## CaTe2O5 (space group P21/c)
ML-r2SCAN results
e⁻ polaron eff. mass: 3.18 m_0

## triclinic Ba$_{12}$In$_{4}$Si$_{5}$Ge$_{3}$ (space group P$\bar{1}$)
ML-r2SCAN results
density ρ: 4.80 g/cm3

## orthorhombic K$_{2}$PdSSe (space group Imm2)
ML-r²SCAN with spin–orbit coupling results
VB spin splitting: 1.58 meV

## tetragonal iron ruthenium germanide (FeRuGe$_{3}$) (space group P$\bar{4}$c2)
ML-r2SCAN results
bandgap pressure coefficient α$_{P}$: 4 meV/GPa

## amorphous Ta-H (35 at.% H, balance Ta, 2.654 g/cm3)
ML-r²SCAN+rVV10 results
remark: a learned potential made the glass
bond length averaged over all bonds: 2.250 Å

## orthorhombic Dy-Ni-Zn compound DyNiZn (space group Pnma)
ML-r2SCAN results
imaginary part of the dielectric constant due to interband transitions at 5 eV: 5.31

## orthorhombic Pd-Cu compound Pd$_{3}$Cu$_{5}$ (space group Cmmm)
ML-r2SCAN results
abs. cross section per particle volume (small sphere in water, 700–1350 nm): 4.80 μm²/μm³

## Ba4ZnH3F9 (space group Cmcm)
ML-r²SCAN shifted to the HSE06 gap results
refractive index along the c axis at 589 nm: 1.56

## monoclinic HfAlGa$_{5}$Ni$_{4}$Ag (space group P2/m)
ML-r2SCAN results
speed of longitudinal sound waves: 5.04 km s⁻¹

## RbLa2Ti2VO10 (space group Pm)
ML-r²SCAN shifted to the HSE06 gap results
ideal PCE at 0.5 μm absorber thickness (direct transitions only): 0.1 %

## trigonal Y-Sc-Al-Pd compound Y$_{6}$Sc$_{15}$Al$_{2}$Pd$_{6}$ (space group P$\bar{3}$m1)
ML-r2SCAN results
lowest plasmon energy: 12.5 eV

## orthorhombic Na$_{2}$NpTeO$_{7}$ (space group Ama2)
ML-r2SCAN results
electron density-of-states effective mass: 12.0 m_0

## orthorhombic KNaBr$_{2}$O$_{6}$ (space group P2$_{1}$2$_{1}$2$_{1}$)
ML-r2SCAN results
predicted derivative of the band gap with respect to ln V: 0.90 eV

## orthorhombic Ta-Au compound TaAu$_{2}$ (space group Immm)
ML-r2SCAN results
Young's modulus (Y): 180 GPa

## Ca2Mn4GaP3 (space group P-4m2)
ML-r2SCAN results
Re ε$_{r}$ at 633 nm wavelength: 4.8

## monoclinic Y$_{6}$C$_{3}$OTe$_{2}$ (space group C2/m)
ML-r2SCAN results
imaginary part of the dielectric constant due to interband transitions at 0.5 eV: 3.82